Estimates, from a fitted model

# ML-estimated linear thermal expansion coefficient [10⁻⁶/K]; ML-estimated average volume per atom [Å^3]; ML-estimated thermal conductivity [W/mK]; ML-estimated indentation hardness [GPa]; ML-estimated fusion temperature [K]
Al<sub>0.78</sub>Nb<sub>0.22</sub>: 10.7 15.95 18.2 4.79 1837
Ta<sub>0.4</sub>Ti<sub>0.6</sub>B<sub>1.92</sub>: 6.0 8.72 87 25.8 3379
Cd<sub>3</sub>As<sub>1.6</sub>P<sub>0.4</sub>: 13.8 24.7 1.52 1.72 1034
Cd<sub>3</sub>Sm<sub>2</sub>Sn<sub>3</sub>O<sub>12</sub>: 8.5 13.31 3.14 7.7 1884
Fe<sub>2</sub>N<sub>0.65</sub>C<sub>0.2673</sub>O<sub>0.0027</sub> (P-31m): 17.8 9.81 6.4 7.8 1324
ScCoO3 (Pnma): 9.5 9.38 6.7 14.2 2014
InMg<sub>2</sub>: 25.1 22.8 59 1.48 733
Ni<sub>0.02</sub>Co<sub>0.98</sub>: 12.9 11.08 127 1.51 1707